# A fitted model's guesses for materials that may not exist (not first-principles results)

With ML-r²SCAN, we obtain for WIr4Bi in I4/mmm an ω$_{p}$ of 4.16 eV.
Calculations on Li4Sr3Bi4 in P-42m with ML-r2SCAN+rVV10 yield a ΔE$_{f}$ of -0.84 eV/atom.
Calculations on LuZrCu₃Ge₄Ru in Pmm2 with ML-r2SCAN, quasi-harmonic to first order yield a direction-averaged linear expansion coefficient α$_{L}$(300 K) computed with the r2SCAN functional of 12.1 10⁻⁶/K.
With ML-r2SCAN with HSE06's shift, we obtain for amorphous Ge46S35Ga19 (remark: a learned potential made the glass; this method failed a lab check) a predicted Tauc band gap of 0.77 eV.
With ML-r2SCAN+rVV10, we obtain for Ba3Ge2O2 in P-3m1 an ω$_{p}$ of 1.63 eV.
Calculations on the NbC (110)/CuZn (110) interface with ML-r2SCAN+rVV10 (remark: this method failed a lab check) yield an ideal work of separation of 3.26 J/m².
With ML-r²SCAN, we obtain for Zn$_{2}$SbAs$_{3}$Pd$_{16}$(031) surface in Imm2 a vacuum work function of 4.80 eV.
Calculations on the (010) surface of Au2SiSn2S in Cc with ML-r²SCAN yield a surface formation energy of 0.56 J/m².
Calculations on Na3TlO4 in P-1 (at 300 K) with ML-r²SCAN yield a κ$_{lat}$ without phonon-isotope scattering of 2.31 W m-1 K-1.
Calculations on BiAsSe (2L) with ML-r2SCAN+rVV10 (remark: this method failed a lab check) yield a W$_{sep}$ of 0.343 J/m².
Calculations on the calcium magnesium cadmium oxide Ca$_{2}$Mg$_{2}$CdO$_{5}$ in C2/m with ML-r²SCAN yield a hole effective mass of 1.79 mₑ.
Calculations on HfB in Fm-3m with ML-r2SCAN, quasi-harmonic to first order yield a direction-averaged linear expansion coefficient α$_{L}$(300 K) computed with the r2SCAN functional of 5.9 10⁻⁶/K.
With ML-r2SCAN+rVV10 with HSE06 band edges, we obtain for monolayer α-In2Se3 (tetrahedral In down) on CoSi2(111) (remark: this method failed a lab check) an n-type Schottky barrier of 0.77 eV.
Calculations on the calcium aluminum chromium oxide CaAlCrO$_{4}$ in P4$_{1}$22 with ML-r2SCAN+U (remark: without LO-TO splitting) yield a highest-frequency Γ mode without LO–TO splitting of 773 cm-1.
With ML-r2SCAN+rVV10, we obtain for the single-layer WSi$_{2}$N$_{4}$/TaN (100) interface a W$_{ad}$ (unrelaxed) of 0.76 J/m².
With ML-r2SCAN+rVV10, we obtain for a-In$_{0.64}$Y$_{0.22}$Ge$_{0.14}$O$_{1.57}$ (remark: a learned potential made the glass) a formation energy of -2.22 eV/atom.
With ML-r2SCAN+rVV10 with HSE06 band edges, we obtain for P63/mmc Ti2AlC(0001) on P63/mmc WS2(0001) (remark: this method failed a lab check) an n-type Schottky barrier of 0.66 eV.
Calculations on the cobalt gallium aluminum arsenide CoGa$_{3}$Al$_{2}$As$_{6}$ in P$\bar{4}$m2 with ML-r²SCAN yield a compression modulus of 76 GPa.
Calculations on orthorhombic ZnSiN$_{2}$ (010) grown on rhombohedral NaNO$_{3}$ (10$\bar{1}$4) with ML-r2SCAN+rVV10 with HSE06 band edges yield a hole barrier from the film into the substrate of 1.97 eV.
With ML-r2SCAN with HSE06 band edges, we obtain for H at an interstitial site in Be$_{9}$SiB$_{2}$C$_{7}$ in Pm$\bar{3}$ (under the most favorable growth conditions for the defect) (remark: further charges may be stable) a formation energy (E$_{F}$ = E$_{g}$/2) of 1.78 eV.
Calculations on MgCuGe$_{2}$O$_{6}$ in P2$_{1}$ with ML-r²SCAN yield a shear modulus of 49 GPa.
Calculations on rhombohedral Bi (0001) deposited on face-centered cubic Pd (110), lattice match 4 with ML-r2SCAN+rVV10 (remark: this method failed a lab check) yield an ideal work of separation of 2.74 J/m².
Calculations on a-Hf$_{0.42}$Si$_{0.35}$Al$_{0.23}$O$_{1.89}$ with ML-r2SCAN+rVV10 (remark: a learned potential made the glass) yield a density of 5.54 g cm⁻³.
With ML-r2SCAN+rVV10, we obtain for the MgTiO$_{3}$ (0001)/Bi (0001) interface (remark: this method failed a lab check) an ideal work of separation of 0.39 J/m².